Estimates for ideal, clean interfaces

Formula	Theory	Remark	Work of separation W_sep [J m-2]
Ir (110) (Fm-3m) grown on BaAu2P4 (001) (Fddd)	ML-r2SCAN+rVV10	this method failed a lab check: work of separation	3.68
film of Bi (0001) on NaTaO3 (010)	ML-r2SCAN+rVV10	this method failed a lab check: a work of adhesion's change between two substrates	0.33